Surrogate-model predictions for real and hypothetical materials (not first-principles results).

[ML-r2SCAN] TaCu2NdBa2O8 [C2, #5]: Debye temperature = 426 K
[ML-r2SCAN] VThS4F [Pbca, #61]: birefringence = 0.418
[ML-r2SCAN] Ir2MnCr [P4/mmm, #123]: transverse sound speed = 3.09 km/s
[ML-r2SCAN+SOC] Na2CaC2O6 [C2/m, #12]: r2SCAN gap with the coupling = 5.00 eV